These calculated values have been blurred a little, so none is exact

| Formula | System | Theory | Result |
|---|---|---|---|
| monoclinic HfO2 | nearest-neighbour pair of Ta substituting for Hf and Ba at a site normally held by Hf | approximate HSE06 | binding energy (attraction positive) for Ba_Hf(-2) + Ta_Hf(0) → Ba_Hf–Ta_Hf(-2) 0.32 eV |
| low quartz (SiO2) | N occupying one O site and a single Li interstitial on neighbouring sites | approximate HSE06 | binding energy of the neutral pair 5.59 eV |